{"compound": "orthorhombic MgSe (magnesium selenide)", "space_group": "Cmmm, orthorhombic", "method": "ML-HSE06", "ε_∞": 5.5}
{"compound": "monoclinic Zn4TiTe3O12", "space_group": "Cm, monoclinic", "method": "ML-r²SCAN", "ε_∞ (r2SCAN)": 4.2}
{"compound": "RbSr3Pb5F23", "space_group": "I212121", "method": "ML-HSE06", "ε_∞": 2.5}
{"compound": "orthorhombic strontium calcium indium fluoride Sr2CaInF7", "space_group": "Cmc21, orthorhombic", "method": "ML-r²SCAN", "ε_∞ (r2SCAN)": 2.6}
{"compound": "monoclinic Ca2MnCu2Ag2F14", "space_group": "P21, monoclinic", "method": "ML-r2SCAN+U and PBEsol+U", "ε_∞": 3.3}
{"compound": "monoclinic Sm2Er6SiSe2S12", "space_group": "P21/c, monoclinic", "method": "ML-r2SCAN and r2SCAN+rVV10", "ε_∞": 6.8}
{"compound": "tetragonal lutetium tin oxide LuSnO4", "space_group": "I41/a, tetragonal", "method": "ML-HSE06", "ε_∞": 4.1}
{"compound": "orthorhombic vanadium fluoride V3F5", "space_group": "Pnma, orthorhombic", "method": "ML-r2SCAN0", "ε_∞": 2.8}